{"formula": "Ca8Mn5Hf3O23", "sg": "Pmm2", "xc": "ML-r2SCAN+U", "formation energy [eV per atom]": -2.99}
{"formula": "Tb4Se3S", "sg": "Pm-3m, no. 221", "xc": "ML-r2SCAN+rVV10", "formation energy [eV per atom]": -2.14}